Estimates, from a fitted model

For each compound: ML-estimated bandgap [eV]; ML-estimated volume per atom [Å³]; ML-estimated total thermal conductivity [W/(m K)]; ML-estimated melting point [K]
K2Ga3AgSe5.5O0.5: 2.1, 26.7, 0.61, 1005
Cu2GeSe1.15S1.85: 1.4, 19.74, 1.52, 1005
Ba1 Bi1 N1 O5: 3.1, 16.03, 1.24, 1013
CuAl0.15Ga0.85Te2: 1.4, 27.0, 4.28, 1107
Al0.1B0.9N: 5.7, 8.43, 43.2, 1749
K2PtO0.1C1.9: 1.8, 23.9, 2.60, 1185
CuIn0.74Al0.26S2 (No. 122): 1.8, 20.4, 2.79, 1367
Ba3 In2 S6 Se7 Zn1: 2.1, 27.2, 0.68, 1059
Ag1 In3 Rh4 S6 Se5: 1.0, 20.5, 1.87, 1232
Ba1 Ge1 Sb2 Se6: 1.4, 28.5, 0.498, 996
As1 Ga1 Se1 Sn1: 0.74, 25.4, 4.21, 1001
RbSn0.32Ge0.68Br3: 2.3, 35.6, 0.407, 622
InC0.24Ga3.76N5: 2.7, 12.16, 16.4, 1864
Li0.19K0.81AsSe2: 1.8, 28.5, 0.80, 708
Ca0.2Sr0.8Zn2As2: 1.0, 22.2, 2.36, 1476
Sb0.551Ge0.029Bi1.34S3.08: 1.3, 25.0, 0.69, 946
Si0.25C0.75HO3 (Pbca): 7.0, 10.96, 2.50, 420
CsGaS2.82Se0.18: 2.7, 29.1, 0.72, 920
H8 Ir1 S8 Sr2 (No. 14): 2.4, 16.57, 1.07, 778
TlC2I0.03Br1.97O: 2.7, 24.6, 0.93, 532
RuAs0.038S1.862: 1.4, 14.84, 15.2, 1840
In2Cu0.92Li0.08S3.5: 1.5, 22.0, 2.28, 1242
Sr3Tb0.5Tm0.5RhO6: 2.4, 14.32, 1.42, 2014
Ba1 Ca2 Cl2 O2: 5.8, 20.5, 2.11, 1559
K0.9Cs0.1InW2O8: 4.5, 17.92, 2.90, 1278
Bi1 H1 O4 Sn1: 3.1, 12.34, 1.89, 1187
C8 N8 O1 Pt2 Rb2 (No. 123): 4.0, 19.95, 2.00, 606
LaZn0.95Co0.05AsO: 1.4, 18.83, 2.70, 1818
Zn0.66Cd0.44Cu1.776SnPd0.074I4.1: 1.9, 31.7, 0.72, 713
LaMg2TaN4: 2.7, 14.04, 4.29, 2034
Rb0.6Na1.4Te: 2.7, 34.4, 1.35, 1094
B1 Cl1 O7 Sr6: 5.0, 17.36, 1.78, 1911